Output of a DFT surrogate for real and hypothetical materials (not simulated directly):

- amorphous Sb51S31Te18: ML-r2SCAN with HSE06's shift (remark: a learned potential made the glass; this method failed a lab check) estimated Tauc-plot optical bandgap 0.71 eV
- glassy S$_{13}$Sb$_{52}$Te$_{35}$: ML-r2SCAN with HSE06's shift (remark: a learned potential made the glass; this method failed a lab check) estimated Tauc-plot optical bandgap 0.54 eV